Task: estimate the ML-r2SCAN+rVV10 with HSE06 band edges result for CaPtO<sub>3</sub>(010) covered by zinc metasilicate (110).
Answer: valence-band offset (ZnSiO<sub>3</sub> minus CaPtO<sub>3</sub>) -1.88 eV

Q: What does ML-r2SCAN give for Fe3Cu4Ni2Pd3 (space group I4/mmm)?
A: The free-carrier plasma frequency is 5.61 eV.

Q: What does ML-r2SCAN+rVV10 with HSE06 band edges give for palladium monosilicide (011)/barium trisulfide (100) (remark: this method failed a lab check)?
A: The barrier height Φ<sub>Bn</sub> is 1.12 eV.

Task: estimate the ML-HSE06 result for BiYCaSrO<sub>6</sub> (space group P-1, #2).
Answer: electronic part of the relative permittivity (ε<sub>el</sub>) 3.94

Task: estimate the ML-r2SCAN result for Re<sub>3</sub>Eu<sub>2</sub>Si<sub>5</sub> (space group P4/mnc, #128).
Answer: shear modulus 85 GPa

Q: What does ML-r2SCAN give for a (001)-oriented surface of CoMgLa<sub>2</sub>Sr (space group P4/mmm, #123)?
A: The surface formation energy is 0.64 J m⁻².

Q: What does ML-r2SCAN with HSE06 band edges give for the dizirconium silicide/indium arsenide (001) contact (remark: this method failed a lab check)?
A: The barrier height Φ<sub>Bn</sub> is -0.39 eV.

Q: What does ML-r2SCAN give for Lu<sub>2</sub>TiO<sub>7</sub>C (space group P-1, #2)?
A: The m<sub>h</sub> is 5.0 m₀.

Task: estimate the ML-RPBE result for a (010)-oriented surface of Ga<sub>2</sub>Sc (space group Cmmm, #65).
Answer: RPBE-calculated nitrogen adsorption energy ΔE_N* -0.62 eV

Q: What does ML-HSE06 with spin–orbit coupling give for In0.125Al0.6875Ga0.1875P/Zn0.75Mg0.25S0.25Se0.75 on In0.25Ga0.75P(110) (remark: this method failed a lab check)?
A: The conduction-band offset (Zn<sub>0.75</sub>Mg<sub>0.25</sub>S<sub>0.25</sub>Se<sub>0.75</sub> minus In<sub>0.125</sub>Al<sub>0.6875</sub>Ga<sub>0.1875</sub>P) is 0.09 eV.

Q: What does ML-r2SCAN give for a neutral Ra vacancy in RaScSn (space group P4/nmm) (Ra-rich)?
A: The formation energy is 1.60 eV.

Q: What does ML-r2SCAN give for GeNbTe<sub>6</sub> (space group P-1, #2)?
A: The r2SCAN plasma frequency is 2.08 eV.

Q: What does ML-r2SCAN+rVV10 with HSE06 band edges give for silicon(110) covered by xenon(110), fit 2?
A: The valence-band offset (Xe minus Si) is -2.95 eV.

Task: estimate the ML-r2SCAN+rVV10 with HSE06 band edges result for P42/mnm RuO2(110) on Cmcm InVO4(001) (remark: this method failed a lab check).
Answer: barrier height Φ<sub>Bn</sub> 2.25 eV

Task: estimate the ML-r2SCAN+rVV10 with HSE06 band edges result for niobium monoboride (010)/magnesium silicon nitride (120) (remark: this method failed a lab check).
Answer: barrier height Φ<sub>Bn</sub> 2.54 eV

Q: What does ML-r2SCAN give for Ge2O3Cl2 (space group P-1) (at 300 K)?
A: The lattice thermal conductivity without isotope scattering is 3.06 W m-1 K-1.